Machine-learning estimates, not calculations

ML-estimated r2SCAN+rVV10 predicts that W(110) deposited on NbB(111) (CrB structure) (remark: this method has passed no lab check, and failed one on pairs that react) has a work of separation of 5.25 J/m^2. ML-estimated r2SCAN+rVV10 predicts that a film of LiBr(100) on NaInS2(10-14) has a work of separation of 0.62 J/m^2. ML-estimated r2SCAN+rVV10 predicts that a film of Cu3Au(100) on Cs(100) has a work of separation of 1.13 J/m^2. ML-estimated r2SCAN+rVV10 predicts that a film of Co2Si(101) on IrGe(101) has a work of separation of 4.75 J/m^2. ML-estimated r2SCAN+rVV10 predicts that Cmcm YGe(010) on I41/amd Sn(110) has a work of separation of 1.66 J/m^2. ML-estimated r2SCAN+rVV10 gives a film of Ag2F(10-10) on TaN(10-11) [P-6m2] a work of separation of 3.65 J/m^2. ML-estimated r2SCAN+rVV10 gives a film of TiB(210) on rock-salt NbN(100) a work of separation of 4.06 J/m^2. ML-estimated r2SCAN+rVV10 gives a film of ScRh3(111) on Hf(10-11) a work of separation of 4.84 J/m^2. ML-estimated r2SCAN+rVV10 gives a film of AlP(110) on CuAlSe2(110) a work of separation of 1.73 J/m^2. ML-estimated r2SCAN+rVV10 gives a film of Ag2F(01-11) on BeSe(110) (remark: this method failed a lab check: work of separation) a work of separation of 0.97 J/m^2. ML-estimated r2SCAN+rVV10 gives a film of V6Si5(011) on LaMg3(110) a work of separation of 2.36 J/m^2. ML-estimated r2SCAN+rVV10 gives a film of SiO2(101) [P4_12_12] on ZnTe(111)A a work of separation of 1.3 J/m^2. ML-estimated r2SCAN+rVV10 predicts that I4/mcm CoSn2(100) on F-43m AlP(110) (remark: this method failed a lab check: work of separation) has a work of separation of 0.78 J/m^2. ML-estimated r2SCAN+rVV10 predicts that Pnnm OsSb2(010) on Pnma LaRhO3(001) has a work of separation of 1.86 J/m^2. ML-estimated r2SCAN+rVV10 predicts that a film of Cu3Sn(021) on GeS(100) (remark: this method failed a lab check: work of separation) has a work of separation of 0.77 J/m^2. ML-estimated r2SCAN+rVV10 predicts that a film of BaMoO3(110) on TaSi2(10-10) has a work of separation of 2.05 J/m^2.